A fitted model's guesses for real and hypothetical materials (not calculations)

ML-r2SCAN run on fcc copper, gallium dissolved at low concentration finished: heat of solution from its element = -0.45 eV
ML-r2SCAN run on SnFeDy (Pnma, no. 62) finished: resistivity at 300 K = 112 μΩ cm
ML-r2SCAN+U+rVV10 run on Mo3OBr11 (Pc, no. 7) finished: hole mass = 7.0 m_e
ML-r2SCAN run on V4BaK2O12 (P4/nbm, no. 125) finished: electronic permittivity by r2SCAN = 3.08
ML-HSE06, on the structure from r2SCAN+U run on Ni2Cu2MgO5 (C2/m, no. 12) finished: electronic permittivity = 4.86
ML-r2SCAN run on crystalline Zr3AlC4/a-Al2O3 (remark: a learned potential made the glass; this method failed a lab check) finished: effective work function = 3.54 eV
ML-r2SCAN run on Ge(110) covered by CaGe finished: interface energy = 0.54 J/m²
ML-r2SCAN+rVV10 run on AgMg(110) on NaTaO3(010) (orthorhombic perovskite structure) (remark: this method failed a lab check) finished: work of separation = 0.66 J/m²
ML-r2SCAN+rVV10 run on NaSm(Ti2O4)(SO3)·3H2O (P-1, no. 2) finished: shear modulus = 31.7 GPa
ML-PBEsol run on SeCs2 (I41/a, no. 88) finished: predicted band gap = 1.77 eV
ML-r2SCAN run on NPdSn (P63mc, no. 186) finished: resistivity at 300 K = 28.4 μΩ cm
ML-r2SCAN+rVV10 with HSE06 band edges run on TiSi(001)/TiNb3O6(10-11) contact (remark: this method failed a lab check) finished: electron barrier = 0.44 eV
ML-r2SCAN+rVV10 with HSE06 band edges run on MgCa2As2 (Cmc21, no. 36), Si on the As site (remark: further charges may be stable) finished: transition level above valence band (0/-1) = 0.60 eV
ML-r2SCAN run on amorphous SiO2/HfO2 with a mixed-oxide dipole layer (75% Ag, 25% C) (remark: a learned potential made the glass; this method failed a lab check; the HfO2 is largely crystalline) finished: threshold shift = -0.923 V
ML-r2SCAN run on GaCsSi7Te12 (P-3m1, no. 164) finished: mean electron effective mass = 0.46 electron masses
ML-r2SCAN+rVV10 with HSE06 band edges run on monolayer antimonene on Tl(10-10) (remark: this method failed a lab check) finished: electron barrier = 0.58 eV
ML-r2SCAN run on TmIr3Ge7 (R-3c) finished: formation energy = -0.47 eV per atom
ML-r2SCAN run on CaMgCdP2 (P3m1) finished: shear modulus = 42.6 GPa
ML-r2SCAN run on Ru3Ta2Si2 (R3m, no. 160) finished: bulk modulus = 245 GPa
ML-r2SCAN run on UBaS4 (Pbcm, no. 57) finished: static dielectric constant = 19.5
ML-r2SCAN with HSE06's shift run on amorphous aluminum boron silicon oxide (Al0.47B0.28Si0.25O1.625) (remark: a learned potential made the glass; this method failed a lab check) finished: predicted Tauc gap = 6.59 eV
ML-r2SCAN+rVV10 run on Sb(0001) in contact with Hf-ended SrHfO3(010) (remark: this method failed a lab check) finished: work of separation = 0.43 J/m²
ML-DD-RSH-CAM run on Be3PoTe2 (P3m1, no. 156), missing Te atom (remark: further charges may be stable) finished: transition level above valence band (+1/0) = 1.04 eV
ML-r2SCAN+U+rVV10 run on HfNi2O4 (Cmmm, no. 65) finished: formation energy = -2.18 eV per atom